The Cd–Zn antisite pair in CdZnTe2 (I-42d, no. 122) (charge: 0) was studied in ML-r2SCAN+rVV10, where its close anti-site pair energy equals 0.03 eV. Within ML-r2SCAN meta-GGA, Ge and Pd on each other's sites in Sc3PdAl3Ge2 (P-62m) (charge: 0) is found to have a close anti-site pair energy of 0.81 eV. The Ir–Te antisite pair in IrMoTeO6 (P-1, no. 2) (charge: 0) was studied in ML-r2SCAN+U+rVV10, where its close anti-site pair energy equals 2.46 eV. Within ML-r2SCAN meta-GGA, the Ni–Pt antisite pair in LaNiPt4 (P6/mmm, no. 191) (charge: 0) is found to have a close anti-site pair energy of 0.40 eV. The Ba–B antisite pair in BaB4O7 (P63/m, no. 176) (charge: 0) was studied in ML-r2SCAN meta-GGA, where its close anti-site pair energy equals 8.00 eV. The Ga–Pt antisite pair in Ca2Sc3Ga3Ag4Pt6 (Fm-3m, no. 225) (charge: 0) was studied in ML-r2SCAN meta-GGA, where its close anti-site pair energy equals 0.87 eV. Within ML-r2SCAN meta-GGA, the Ca–Ge antisite pair in orthorhombic antiperovskite Ca3GeO (Pnma, no. 62) (charge: 0) is found to have a close anti-site pair energy of 8.19 eV. Within ML-r2SCAN meta-GGA, the Fe–Sr antisite pair in FeSr (P4/mmm, no. 123) (charge: 0) is found to have a close anti-site pair energy of 3.51 eV. The La–Os antisite pair in LaOsO3 (Pnma, no. 62) (charge: 0) was studied in ML-r2SCAN meta-GGA, where its close anti-site pair energy equals 3.65 eV. Within ML-r2SCAN+rVV10, the H–Ag antisite pair in AgPH2S4 (P1, no. 1) (charge: 0) is found to have a close anti-site pair energy of 0.89 eV. Within ML-r2SCAN meta-GGA, the Ir–As antisite pair in Ir3As2 (P-3m1, no. 164) (charge: 0) is found to have a close anti-site pair energy of 3.00 eV. The Al–In antisite pair in InAl7Sb8 (F-43m, no. 216) (charge: 0) was studied in ML-r2SCAN meta-GGA, where its close anti-site pair energy equals -0.13 eV.